Properties predicted by machine learning for materials that may not exist (not simulated directly).

Within ML-r2SCAN+rVV10, Rh(111) deposited on CaMg$_{2}$As$_{2}$(0001) (remark: this method failed a lab check) is found to have a work of separation of 2.05 J/m².